Surrogate-model predictions.

Crystal; Space group; Theory; Average electron effective mass [m_e]
Cu2(O2)F2; P42/nmc; ML-HSE06 with spin-orbit coupling where it matters, over all directions; 0.99
Rb4I2O9; P63/mmc; ML-DFT (r2SCAN); 0.68
Rb2W3O9(TeO3); P31c; ML-DFT (r2SCAN); 4.1
LiCa2TcN4; Pmn21; ML-DFT (r2SCAN); 2.68
CsAs4F13; I-4; ML-DFT (r2SCAN); 2.9
Hf2SiO6; P3121; ML-DFT (r2SCAN); 2.38
Rb3P8AuI4O32; C2/c; ML-DFT (r2SCAN); 13.8
GaSiAs; Imm2; ML-HSE06 with spin-orbit coupling where it matters, over all directions; 0.32
FrCsCrCuO4; P21/c; ML-DFT (r2SCAN); 15.5
Ag2Sc2SnS6; C2/m; ML-DFT (r2SCAN); 0.74
K2LiLuAs3F21; Fm-3m; ML-DFT (r2SCAN); 0.94
Ra2Co2Te3S; P21/m; ML-DFT (r2SCAN); 3.2